BaAg₂ZrF₈ (C2, monoclinic) / ML-r2SCAN meta-GGA / mean electron mass 0.67 electron masses
rhombohedral MgGeSe₂ (R3̄m, #166), Sm atom occupying a Ge lattice site / ML-r²SCAN+rVV10 with HSE06 band edges (remark: further charges may be stable; 4f levels left out) / transition level above valence band (+1/0) 0.98 eV
amorphous Zr0.9Mg0.1O1.9 on monolayer MoS2 / ML-r²SCAN with hybrid band edges (remark: a learned potential made the glass; this method failed a lab check) / electron barrier 2.05 eV
Zn₂BiO₂Cl₂ (I4/mmm, tetragonal), at 300 kelvin / ML-r²SCAN+U / isotopically pure lattice thermal conductivity 2.14 W/(m K)
Sc₆HfRh₂ (Amm2, orthorhombic), (100) facet / ML-DFT (PBEsol) / surface energy 1.31 J/m²
In₀.₅Al₀.₁₂₅Ga₀.₃₇₅As/In₀.₅Al₀.₃₇₅Ga₀.₁₂₅P heterojunction, coherently strained to (001)-oriented GaAs / ML-HSE06 with spin–orbit coupling (remark: this method failed a lab check) / hole barrier from the first layer into the second 0.79 eV
film of tetragonal InBi (001) on chalcopyrite MgGeAs₂ (100) / ML-r²SCAN+rVV10 with HSE06 band edges (remark: this method failed a lab check) / electron barrier 0.97 eV
Y2ZrNp2Tl4O14 (P21/m) / ML-r2SCAN meta-GGA / energy of formation -2.59 eV per atom
ScAl3O6 (R-3), neutral Sc vacancy, Sc-rich / ML-r2SCAN meta-GGA / defect formation energy 14.13 eV
palladium iodate (Pbca, #61), Pd–I antisite pair, charge: 0 / ML-r2SCAN meta-GGA / energy to exchange two nearby atoms 2.43 eV
Mg₂Pd₄Cu₃ (Pmm2, orthorhombic), (110) facet / ML-r2SCAN meta-GGA / surface energy 1.48 J/m²
Fe₄Pd₁₂S₇ (I4̄3m, cubic), (100) facet / ML-r2SCAN meta-GGA / work function 5.02 eV
a-Al₂O₃/Sr₃Ti interface / ML-r2SCAN meta-GGA (remark: a learned potential made the glass; this method failed a lab check) / effective work function 3.29 eV
Mg₂VRh₃ (Cmmm, orthorhombic) / ML-r2SCAN meta-GGA / shear modulus 77 GPa
non-crystalline Ge₀.₈₅Sb₀.₀₈Se₀.₀₇ / ML-r²SCAN+D3 (remark: a learned potential made the glass) / estimated gap without tail states 1.22 eV
Zr₂Pd₃Ga (P6₃/mmc, hexagonal) / ML-DFT (PBEsol) / energy of formation -0.69 eV per atom